Source of all values: a machine-learned model estimating the named method's output, not calculations or measurements. Some random noise has been added.

The ML-estimated HSE06 prediction for the pair dissociation energy (energy needed to split the neutral pair into isolated neutral defects) of interstitial vanadium next to substitutional Sb on the Ce site in fluorite CeO2 is 2.06 eV.
Property: pair stabilization energy (energy saved by combining two neutral defects into a neutral complex); system: an interstitial Ni atom paired with Ni on the Si sublattice at nearest-neighbour distance in orthorhombic Si2N2O; ML-estimated HSE06 value: about 5.81 eV.
For the binding energy for monolayer WS2 containing the C_S substitutional defect and an added W atom on top of the layer as nearest neighbours (remark: all defects neutral), the ML-estimated HSE06 value is 1.72 eV.
In the ML-estimated HSE06 description of the nearest-neighbour pair of the Nb interstitial and an interstitial Hf atom in GaSb, the neutral-pair binding energy is about 1.0 eV.
For the complex binding energy (sum of the two neutral formation energies minus that of the neutral pair) for Bi at a site normally held by N and interstitial Cl in adjacent positions in the BN (P63/mmc) lattice, the ML-estimated HSE06 value is about 1.3 eV.
The ML-estimated HSE06 result for the pairwise binding energy of monolayer MoTe2 with Nb on the Te sublattice sitting right next to an extra Na atom on the monolayer (remark: all defects neutral) is about 0.9 eV.
The predicted association energy (energy released on pairing, with all species neutral) for a defect pair in In0.5Ga0.5As, with In and Ga in alternate (001) planes (the real alloy is mostly random) with Se substituting for As next to the B_i defect, using ML-estimated HSE06, is about 0.04 eV.
System: a pair of adjacent defects in HfSiO4 comprising Mn occupying one Hf site and the In-on-Si substitution; functional: ML-estimated HSE06; binding energy (neutral pair relative to its separate neutral parts, positive if bound): 1.6 eV.
